Output of a DFT surrogate for known or invented materials (not simulated directly)

MoWSe2S2 [P-3m1] by ML-HSE06+D3 -> predicted smallest direct band-gap energy Eg,dir 1.5 eV
Fr2RbUCl6 [Pmmn] by ML-r2SCAN+U -> predicted smallest direct band-gap energy Eg,dir 2.2 eV
Bi(CO3)(OH) [P212121] by ML-hybrid DFT (HSE06) -> predicted smallest direct band-gap energy Eg,dir 5.2 eV
Tb2SiTe5 [P1] by ML-r2SCAN+rVV10 (remark: 4f levels left out) -> predicted smallest direct band-gap energy Eg,dir 0.9 eV
C16H24MgF2S8 [P-1] by ML-hybrid DFT (HSE06) -> predicted smallest direct band-gap energy Eg,dir 3.5 eV
NaB2H8N [P2_1/m] by ML-hybrid DFT (HSE06) -> predicted smallest direct band-gap energy Eg,dir 7.3 eV
Bi3SbO6 [Cm] by ML-hybrid DFT (HSE06) -> predicted smallest direct band-gap energy Eg,dir 3.0 eV
Tl2HgGeSe4 [I-42m] by ML-r2SCAN+rVV10 -> predicted smallest direct band-gap energy Eg,dir 0.7 eV
K9Na3Sr8Ta4O24 [Fddd] by ML-hybrid DFT (HSE06) -> predicted smallest direct band-gap energy Eg,dir 4.9 eV
BaSrAlTaO6 [F-43m] by ML-hybrid DFT (HSE06) -> predicted smallest direct band-gap energy Eg,dir 5.2 eV
Ag2GeSe2Te [Cmc2_1] by ML-hybrid DFT (HSE06) -> predicted smallest direct band-gap energy Eg,dir 1.0 eV
Sr3Ca2Ge5S10 [P2_1] by ML-r2SCAN+rVV10 -> predicted smallest direct band-gap energy Eg,dir 1.7 eV